Surrogate-model predictions (not first-principles results)

When MnNb<sub>3</sub>C<sub>2</sub>As<sub>2</sub> in P3m1, No. 156 is calculated with ML-r2SCAN, the color coordinate L* is 77.0.
When melt-quenched amorphous In<sub>0.31</sub>Sn<sub>0.25</sub>La<sub>0.22</sub>Ga<sub>0.22</sub>O<sub>1.625</sub> is calculated with ML-r2SCAN+rVV10 (remark: a learned potential made the glass), the avg. bond length is 2.171 Å.